Predictions of a model fitted to DFT for known or invented materials.

Within ML-r2SCAN meta-GGA, Na2SrSbH (P4/mmm, #123) is found to have an electron effective mass of 0.35 m_e.